Properties predicted by machine learning for materials that may not exist (not calculations)

Within ML-r²SCAN, the (110) surface of niobium monotelluride (NbTe) in No. 62 is found to have an E_surf of 0.47 J m-2.